- K3BeCl5 (I4/mcm): ML-r²SCAN+rVV10 electron effective mass 0.43 m_e
- LiBaAs (P4/nmm), As on Ba's site, in the growth that favours it most: ML-r²SCAN+rVV10 with HSE06 band edges (remark: further charges may be stable) formation energy with Fermi level in mid gap 2.22 eV
- Tl6U2PSe10 (P2/c): ML-r²SCAN+rVV10 formation energy -0.71 eV/atom
- RuO2(110)–PbI2 monolayer interface: ML-r²SCAN+rVV10 unrelaxed work of separation 0.29 J/m²
- V2MgCuO6 (Amm2): ML-DFT-HSE06 formation energy -2.25 eV/atom
- C10H11ClO3Cr (P-1): ML-r²SCAN+rVV10 electron effective mass 12.1 m_e
- Nb5Se4(110)/CaPtF6(01-12): ML-r²SCAN+rVV10 with HSE06 band edges (remark: this method failed a lab check) electron barrier 1.10 eV
- Be4CaRaN4 (P4/nbm): ML-GW (G0W0 from r²SCAN) estimated band gap 3.00 eV
- Cd in Au at 650 K: ML-DFT-r2SCAN free energy of segregation to grain boundaries -0.23 eV
- glassy Si–La–K–Mg–O (26.7 at.% Si, 4.7 at.% La, 2.5 at.% K, 2.2 at.% Mg and 63.9 at.% O): ML-r²SCAN with HSE06's shift (remark: a learned potential made the glass; this method failed a lab check) estimated Tauc gap 6.59 eV
- Fd-3m MgAl2O4(100) on Fd-3m YPt2(110): ML-r²SCAN+rVV10 (remark: this method failed a lab check) work of separation 2.88 J/m²
- (10-10)-oriented Sc3YbN4 surface (P63/mmc): ML-DFT-r2SCAN surface energy 1.56 J/m2